Throughout this document, values are a machine-learned model's estimates of what the named functional would produce, not calculations or measurements. Some random noise has been added.

In the ML-predicted HSE06 description of the nearest-neighbour pair of an interstitial Co atom and an interstitial Ni atom in zinc-blende BAs, the neutral complex binding energy is 0.59 eV.
ML-predicted HSE06 predicts the binding energy (cost of moving the two defects far apart, all species neutral) for the Zn-on-W substitution and Si at a site normally held by S side by side in WS2 (P63/mmc) to be 1.33 eV.
We report the ML-predicted HSE06 defect binding energy (pair and separate parts all uncharged, positive means bound) for the nearest-neighbour configuration of Nb at an interstitial site and the Co interstitial in diamond as about 4.50 eV.
What does ML-predicted HSE06 give for the pair binding energy (energy of the isolated neutral defects minus that of the neutral pair) of Hf at an interstitial site immediately neighbouring a vacant N site in cubic BN? 6.54 eV.
When Cu at an interstitial site immediately neighbouring In occupying one Al site in LaAlO3 is treated with ML-predicted HSE06, the binding energy (neutral pair relative to its separate neutral parts, positive if bound) is 0.95 eV.
Within the ML-predicted HSE06 approximation, the complex binding energy (sum of the two neutral formation energies minus that of the neutral pair) for Mg substituting for Mo adjacent to Na occupying one Mo site in monolayer MoSe2 takes the value about 0.72 eV.
Q: What is the ML-predicted HSE06 defect-pair binding energy for WS2 (P63/mmc) containing an extra Ru atom between lattice sites and an empty W lattice site as nearest neighbours (remark: all defects neutral)? A: 4.33 eV.
The predicted neutral complex binding energy for the 1NN complex of Cd occupying one Ga site with substitutional S on the Sb site in GaSb, using ML-predicted HSE06, is 1.43 eV.
System: monoclinic HfO2 containing a single As atom replacing O and interstitial Hf as nearest neighbours; functional: ML-predicted HSE06; neutral-pair binding energy (positive when the pair is more stable than its separate neutral parts): 4.0 eV.
Method: ML-predicted HSE06; property: pair binding energy (neutral charge states, negative if unbound); structure: ZnS (F-43m) with the La-on-Zn substitution sitting right next to substitutional Sb on the S site; value: 2.0 eV.
